{"formula": "SrLaPd2", "sg": "No. 38", "case": "(110) surface plane", "xc": "ML-RPBE", "Ead of N using RPBE [eV]": -0.18}
{"formula": "tetragonal GeO2(101) on SrSi6N8(010)", "xc": "ML-r2SCAN+rVV10", "remark": "this method failed a lab check", "work of separation W_sep [J/m2]": 2.64}
{"formula": "PuNb12InIr3Ru12", "sg": "No. 156", "xc": "ML-r2SCAN", "estimated band gap [eV]": 0.00}
{"formula": "Y3Al6In2FeO18", "sg": "No. 31", "xc": "ML-r2SCANh", "remark": "without LO-TO splitting", "maximum zone-center phonon frequency (no LO-TO splitting) [cm-1]": 823}